These calculated values have been blurred a little, so none is exact

At the approximate HSE06 level, the 1NN complex of the Ti-on-Hf substitution with C on the O sublattice in monoclinic HfO2 shows a +4/+2 level, VBM-referenced of 2.15 eV.